Machine-learning estimates, not calculations

crystal; method; remark; interfacial work of separation [J m-2]
film of Ti₂InN (0001) on Tm₂O₂S (0001); ML-estimated r2SCAN+rVV10; this method failed a lab check: work of separation; 2.8
Pd (111) on top of W₅Si₃ (101); ML-estimated r2SCAN+rVV10; this method has passed no lab check, and failed one on pairs that react; 4.6
P63/mmc Ru(10-11) on Fm-3m Ni(111); ML-estimated r2SCAN+rVV10; -; 5.1
film of HoAs (100) on Pb₂OClF (010); ML-estimated r2SCAN+rVV10; this method failed a lab check: work of separation; 0.5
P63mc CdS(10-10) on Fm-3m PbTe(100); ML-estimated r2SCAN+rVV10; -; 0.4
P-3m1 Co2AlSi2(0001) on Cmcm YGe3(010); ML-estimated r2SCAN+rVV10; -; 2.5
film of TiRe (100) on Cu₂GeSe₃ (010); ML-estimated r2SCAN+rVV10; this method failed a lab check: work of separation; 3.3
film of Ru₂B₃ (101̄0) on KLaS₂ (101̄4); ML-estimated r2SCAN+rVV10; this method failed a lab check: work of separation; 1.3
film of SrZnF₄ (101) on orthorhombic BaTiO₃ (100); ML-estimated r2SCAN+rVV10; -; 1.4
Im-3m Fe(100) on Fm-3m Th(110); ML-estimated r2SCAN+rVV10; -; 3.5
P6/mmm BaAg5(0001) on P6/mmm TiB2(0001); ML-estimated r2SCAN+rVV10; -; 3.3
film of Au (110) on V₈N (100); ML-estimated r2SCAN+rVV10; -; 3.9